Surrogate-model predictions

* Hf(0001) bonded to Sn-terminated 211 MAX-structured Ti2SnC(0001): ML-r²SCAN+rVV10 (remark: this method has passed no lab check, and failed one on pairs that react) ideal work of separation (W_sep) 3.43 J/m²